Surrogate-model predictions

Within ML-estimated HSE06, an iron substitutional on gallium paired with an iron substitutional on gallium in β-Ga₂O₃ is found to have a binding energy Eb (neutral defects, positive = bound) of 0.1 eV.
Within surrogate HSE06, B on Al's site next to interstitial Co in alpha-Al2O3 in R-3c is found to have a binding energy Eb (neutral defects, positive = bound) of 1.67 eV.
A niobium substitutional on tin paired with a tin self-interstitial in cassiterite (SnO₂) was studied in estimated HSE06, where its binding energy Eb (Fermi energy at the valence band edge, positive = bound) equals -0.95 eV.
Within ML-estimated HSE06, a strontium substitutional on zinc paired with a manganese interstitial in Ga1 In1 O4 Zn1 in P2/m, no. 10 (chemically ordered alloy) is found to have a binding energy Eb ((Sr_Zn–Mnᵢ) (q = 0) from Sr_Zn (q = 0) + Mnᵢ (q = 0), positive = bound) of 0.09 eV.
A carbon substitutional on nitrogen paired with a manganese interstitial in Al1 N1 was studied in ML-predicted HSE06, where its binding energy Eb ((C_N–Mnᵢ) (q = -1) from C_N (q = -1) + Mnᵢ (q = 0), positive = bound) equals 0.4 eV.
Within surrogate HSE06, an iron substitutional on gallium paired with a chlorine interstitial in Ga1 N1 is found to have a binding energy Eb ((Fe_Ga–Clᵢ) (q = +1) from Fe_Ga (q = 0) + Clᵢ (q = +1), positive = bound) of 0.38 eV.
Within ML-HSE06, a sulfur substitutional on selenium paired with a tin substitutional on tungsten in 2H-WSe₂ is found to have a binding energy Eb ((S_Se–Sn_W) (q = 0) from S_Se (q = 0) + Sn_W (q = 0), positive = bound) of 0.05 eV.
Al on Zr's site next to B on Hf's site in HfZrO4 in Pc (an ordered alloy) was studied in estimated HSE06, where its binding energy Eb (neutral defects, positive = bound) equals 1.14 eV.
Within ML-predicted HSE06, Sr on Ga's site next to a vacancy of As in zinc-blende GaAs in F-43m is found to have a binding energy Eb (neutral defects, positive = bound) of 2.39 eV.
A niobium substitutional on indium paired with a tellurium substitutional on oxygen in c-In₂O₃ was studied in estimated HSE06, where its binding energy Eb ((Nb_In–Te_O) (q = +6) from Nb_In (q = +2) + Te_O (q = +4), positive = bound) equals -1.76 eV.
A rhenium substitutional on gallium paired with a strontium substitutional on gallium in Ga1 P1 was studied in ML-predicted HSE06, where its binding energy Eb ((Re_Ga–Sr_Ga) (q = 0) from Re_Ga (q = +1) + Sr_Ga (q = -1), positive = bound) equals 0.59 eV.
Within ML-HSE06, a carbon substitutional on indium paired with a magnesium substitutional on indium in CuAu-type InGaAs₂ (chemically ordered alloy) is found to have a binding energy Eb ((C_In–Mg_In) (q = 0) from C_In (q = +1) + Mg_In (q = -1), positive = bound) of 0.38 eV.
Interstitial Cl next to interstitial H in zinc-blende InP in F-43m was studied in ML-HSE06, where its binding energy Eb ((Clᵢ–Hᵢ) (q = 0) from Clᵢ (q = -1) + Hᵢ (q = +1), positive = bound) equals 0.95 eV.
A magnesium substitutional on boron paired with an iron interstitial in cubic BAs in F4̄3m, no. 216 was studied in ML-HSE06, where its binding energy Eb (neutral defects, positive = bound) equals 1.81 eV.
Within ML-HSE06, a beryllium substitutional on zinc paired with a gallium substitutional on oxygen in O1 Zn1 is found to have a binding energy Eb ((Be_Zn–Ga_O) (q = -1) from Be_Zn (q = 0) + Ga_O (q = -1), positive = bound) of 0.62 eV.
Within estimated HSE06, a strontium substitutional on hafnium paired with a vanadium interstitial in Hf1 O2 in Pca2₁, no. 29 is found to have a binding energy Eb (neutral defects, positive = bound) of 6.3 eV.
Within surrogate HSE06, substitutional platinum paired with a lattice vacancy in C in Fd3̄m, no. 227 is found to have a binding energy Eb (neutral defects, positive = bound) of 8.94 eV.
A lithium interstitial paired with a sodium interstitial in alpha-quartz SiO₂ in P3₂21, no. 154 was studied in ML-predicted HSE06, where its binding energy Eb ((Liᵢ–Naᵢ) (q = 0) from Liᵢ (q = -1) + Naᵢ (q = +1), positive = bound) equals 2.18 eV.
Within estimated HSE06, Lu on La's site next to Y on La's site in hexagonal La2O3 in P-3m1 is found to have a binding energy Eb ((Lu_La–Y_La) (q = -1) from Lu_La (q = 0) + Y_La (q = -1), positive = bound) of 0.11 eV.
W on Mo's site next to interstitial Be in 2H-MoS2 in P63/mmc was studied in surrogate HSE06, where its binding energy Eb ((W_Mo–Beᵢ) (q = 0) from W_Mo (q = 0) + Beᵢ (q = 0), positive = bound) equals 0.01 eV.
Interstitial Li next to interstitial O in 4H-SiC in P63mc was studied in ML-predicted HSE06, where its binding energy Eb ((Liᵢ–Oᵢ) (q = -1) from Liᵢ (q = +1) + Oᵢ (q = -2), positive = bound) equals 1.77 eV.
Within surrogate HSE06, a lutetium substitutional on copper paired with a manganese interstitial in cuprite (Cu₂O) is found to have a binding energy Eb (Fermi energy at the conduction band edge, positive = bound) of 0.32 eV.
Within surrogate HSE06, a scandium substitutional on magnesium paired with a potassium interstitial in Mg1 O1 is found to have a binding energy Eb (Fermi energy at the conduction band edge, positive = bound) of 0.52 eV.
A beryllium substitutional on germanium paired with a sulfur substitutional on oxygen in rutile GeO₂ was studied in surrogate HSE06, where its binding energy Eb (Fermi energy at the valence band edge, positive = bound) equals 4.87 eV.